Estimated by a model fitted to DFT

film of Ge2ON2(110) (Cmc2_1) on Ca2GeO4(010) (Pnma) by ML-predicted r2SCAN+rVV10 => W_sep 1.98 J m-2
film of CuAl2(101) (I4/mcm) on Pd2Ge(10-10) (P-62m) by ML-predicted r2SCAN+rVV10 => W_sep 3.01 J m-2
film of BaTiO3(100) (P4mm) on SrZn2As2(10-11) (P-3m1) by ML-predicted r2SCAN+rVV10 => W_sep 1.22 J m-2
film of RuIn3(101) (P4_2/mnm) on GeS(001) (Pnma) by ML-predicted r2SCAN+rVV10 => W_sep 1.21 J m-2
Ir(111) bonded to corundum-structured Al2O3(11−20) by ML-predicted r2SCAN+rVV10 (remark: this method failed a lab check: a work of adhesion's change between two substrates) => W_sep 1.29 J m-2
Pm-3m TbHg(100) on Cmcm Ca3VN3(100) by ML-predicted r2SCAN+rVV10 (remark: this method failed a lab check: work of separation) => W_sep 1.92 J m-2
Re(0001) bonded to Li2CO3(001) by ML-predicted r2SCAN+rVV10 (remark: this method failed a lab check: a work of adhesion's change between two substrates) => W_sep 0.42 J m-2
P63/mmc Zr(10-11) on P63/mmc GaSe(0001) by ML-predicted r2SCAN+rVV10 (remark: this method failed a lab check: work of separation) => W_sep 1.64 J m-2
film of CrN(100) (Fm-3m) on CaGa4O7(100) (C2/c) by ML-predicted r2SCAN+rVV10 => W_sep 2.48 J m-2
film of ScPtSb(110) (F-43m) on Cr2O3(01-12) (R-3c) by ML-predicted r2SCAN+rVV10 => W_sep 1.62 J m-2
film of TaSb2(001) (C2/m) on Be(10-10) (P6_3/mmc) by ML-predicted r2SCAN+rVV10 => W_sep 2.93 J m-2
film of Nb(110) (Im-3m) on BaPdS2(010) (Cmcm) by ML-predicted r2SCAN+rVV10 (remark: this method failed a lab check: work of separation) => W_sep 2.34 J m-2
P2/c ScNbO4(010) on Ia-3 In2O3(110) by ML-predicted r2SCAN+rVV10 => W_sep 1.3 J m-2
film of ZrTe(10-10) (P-6m2) on Gd3NbO7(010) (Cmcm) by ML-predicted r2SCAN+rVV10 (remark: this method failed a lab check: work of separation) => W_sep 0.83 J m-2
Ag(001) bonded to corundum-structured In2O3(01−12) by ML-predicted r2SCAN+rVV10 (remark: this method failed a lab check: a work of adhesion's change between two substrates) => W_sep 1.29 J m-2
film of Al2O3(0001) (R-3c) on Ba2PdF6(111) (Cmce) by ML-predicted r2SCAN+rVV10 => W_sep 1.27 J m-2